{"formula": "a-Hf26.2Ca10.7O63.1", "xc": "ML-r2SCAN", "remark": "a learned potential made the glass", "static dielectric constant": 17}
{"formula": "elemental chromium (Cr)", "sg": "Pm-3n", "case": "dilute Y impurity", "xc": "ML-r2SCAN", "heat of solution from its element [eV]": 3.8}
{"formula": "SrLaInO4", "sg": "Pca2_1", "case": "Mg atom occupying an In lattice site (MgIn)", "xc": "ML-r2SCAN with HSE06 band edges", "remark": "further charges may be stable", "transition level above valence band (0/-1) [eV]": 0.9}
{"formula": "Li4PSe3", "sg": "I4", "xc": "ML-r2SCAN", "energy of formation [eV per atom]": -1.0}
{"formula": "Ho2Pt6B", "sg": "R-3m", "xc": "ML-r2SCAN", "resistivity at 300 K [μΩ cm]": 33}
{"formula": "Ba8Co7O21", "sg": "Cc", "xc": "ML-r2SCAN+U", "mean electron mass [electron masses]": 28}
{"formula": "SrSnV2O8", "sg": "P-3m1", "xc": "ML-r2SCAN", "hole mass [m_e]": 2.3}
{"formula": "ScZn2Pd6Au2", "sg": "I4/mmm", "xc": "ML-r2SCAN", "shear modulus [GPa]": 51}
{"formula": "hexagonal C (0001)/AlInN2 (100) [wurtzite (11-20)] interface", "xc": "ML-r2SCAN+rVV10 with HSE06 band edges", "remark": "this method failed a lab check", "electron barrier [eV]": 1.4}
{"formula": "FePtInO5", "sg": "Cm", "xc": "ML-r2SCAN+U", "shear modulus [GPa]": 57}
{"formula": "HfRhGa", "sg": "R-3", "xc": "ML-r2SCAN", "energy of formation [eV per atom]": -0.8}
{"formula": "BiAl0.75Sc0.25O3/SrTiO3 on LaAl0.75Sc0.25O3(001)", "xc": "an ML model of a dielectric-dependent hybrid with spin–orbit coupling", "remark": "this method failed a lab check", "electron barrier from the first layer into the second [eV]": -0.3}
{"formula": "potassium tetrachlorostannate(II) (K2SnCl4)", "sg": "R-3", "xc": "ML-r2SCAN+rVV10", "hole mass [m_e]": 3.0}
{"formula": "DyY3Ge3WO13F", "sg": "P-1", "xc": "ML-r2SCAN", "static permittivity": 14}
{"formula": "FeV(BO3)2", "sg": "R32", "xc": "ML-r2SCAN+U", "hole mass [m_e]": 7}
{"formula": "Pt3CrS6", "sg": "R3m", "xc": "ML-r2SCAN", "plasma frequency [eV]": 2.1}
{"formula": "Ba2LaZn8In6Ga4", "sg": "P4_2/mnm", "xc": "ML-r2SCAN", "estimated band gap [eV]": 0.0}
{"formula": "MnAl2TiO6", "sg": "R3", "xc": "ML-r2SCAN+U", "shear modulus [GPa]": 101}
{"formula": "La2Pd4In3", "sg": "Cmce", "xc": "ML-r2SCAN", "plasma frequency [eV]": 2.9}
{"formula": "RaAgZrF7", "sg": "Pnma", "xc": "ML-r2SCAN", "hole mass [m_e]": 28}
{"formula": "Na2Mg2H5 (0 0 1) surface", "sg": "P4/mmm", "xc": "an ML model of the study of adsorption in HSE06+D4 (starting from r2SCAN's structures)", "adsorption energy of S by HSE06+D4 [eV]": -1.5}
{"formula": "phosphoric anhydride (P2O5)", "sg": "P2_12_12_1", "xc": "ML-r2SCAN+U", "bulk modulus [GPa]": 71}
{"formula": "a-Mg0.7Hf0.3O1.3 gate dielectric on 4H-SiC", "xc": "ML-r2SCAN with hybrid band edges", "remark": "a learned potential made the glass; this method failed a lab check", "electron barrier [eV]": 0.4}
{"formula": "a-Si23.7Zn14.5O61.8", "xc": "ML-r2SCAN", "remark": "a learned potential made the glass", "static dielectric constant": 6.2}
{"formula": "CoNiSn2 (1 1 1) surface", "sg": "Pmn2_1", "xc": "ML-r2SCAN", "surface energy [J/m²]": 1.3}
{"formula": "Fe17Pd12 (1 0 0) surface", "sg": "I-43m", "xc": "ML-r2SCAN", "surface energy [J/m²]": 1.8}
{"formula": "Ba8AlNi6SnO18", "sg": "P6_3", "xc": "ML-r2SCAN", "hole mass [m_e]": 17}
{"formula": "Ir2Ru3Ni2", "sg": "C2/m", "case": "(112) surface", "xc": "ML-r2SCAN", "work function [eV]": 5.2}
{"formula": "MnPtSn", "sg": "F-43m", "case": "neutral vacant Mn site (VMn), Mn-rich", "xc": "ML-r2SCAN", "defect formation energy [eV]": 1.5}
{"formula": "LaScAl2O6 (1 0 2) surface", "sg": "P4/mmm", "xc": "ML-r2SCAN", "ionization potential [eV]": 6.5}
{"formula": "RuSiO4", "sg": "I41/amd", "case": "Pd on Si's site", "xc": "ML-PBE0", "remark": "further charges may be stable", "transition level above valence band (+1/0) [eV]": 0.5}
{"formula": "Mg3FeAu4Sb2 (0 0 1) surface", "sg": "I4/mmm", "xc": "ML-r2SCAN", "adsorption energy of H by r2SCAN [eV]": 0.4}